Estimated by a model fitted to DFT

{"formula": "I41md NbAs(001) on Pm-3m CoAl(110)", "xc": "ML-r2SCAN+rVV10", "ideal work of separation (W_sep) [J/m²]": 4.45}
{"formula": "CdTe(111)B with a CaMg₂Sb₂(0001) overlayer", "xc": "ML-r2SCAN+rVV10", "ideal work of separation (W_sep) [J/m²]": 0.86}
{"formula": "HfRu(100) with a NiSb(101̄0) overlayer", "xc": "ML-r2SCAN+rVV10", "ideal work of separation (W_sep) [J/m²]": 2.94}
{"formula": "Fm-3m PaAs(100) on P42/mnm IrO2(100)", "xc": "ML-r2SCAN+rVV10", "ideal work of separation (W_sep) [J/m²]": 4.44}